The following values are all machine-learning estimates of the named functional's results, rather than calculations or measurements. Some random noise has been added.

With exchange and correlation described by ML-r2SCAN+rVV10, the work of separation (relaxed, with the impurity staying on whichever surface gives the lower energy) for TiC(001) (rock salt structure) coated with Mg(0001), with 5.8 atoms of Cl per square nanometre at the boundary (remark: this method has passed no lab check, and failed one on pairs that react) is 1.0 J/m².
The ML-r2SCAN work of adhesion (energy per area to part the interface into relaxed surfaces, leaving the impurity where the energy is lower) for a film of Cu(001) on FeSi-type CoSi(110) with 9.2 atoms of N per square nanometre at the interface (remark: not checked against measurements) is about 1.4 J/m2.
For reference, the ML-r2SCAN+rVV10 work of separation for an overlayer of CoAl(110) on ZrO2(-111) (baddeleyite structure) with 5.3 atoms/nm² of N at the buried interface (remark: this method failed a lab check: a work of adhesion's change between two substrates) is 1.32 J/m2.
ML-r2SCAN+rVV10 relaxed work of separation (impurity left on the energetically preferred surface) for a layer of Cu(111) on a substrate of YTaO4(010) (M′-fergusonite structure) with 1.3e15 O atoms per square centimetre sandwiched between them (remark: this method failed a lab check: a work of adhesion's change between two substrates): 0.40 J/m2.
ML-r2SCAN+rVV10 predicts the relaxed separation energy per unit area for C49-type TiSi2(001) coated with Al(001), with 12.7 atoms of H per square nanometre at the boundary (remark: this method has passed no lab check, and failed one on pairs that react) to be 1.06 J/m².
